## In2Ge3Sb2 [Imm2, no. 44]
ML-r²SCAN+rVV10 results
rigidity modulus: 27.6 GPa

## Ca3Ag4Au3 [I4/mmm, no. 139]
ML-r²SCAN results
rigidity modulus: 21.8 GPa

## LaMg23Al7Pd4 [Pmmn, no. 59]
ML-r²SCAN+rVV10 results
rigidity modulus: 37.1 GPa

## Co2Mn3O9 [I41/acd, no. 142]
ML-r²SCAN+U results
rigidity modulus: 102 GPa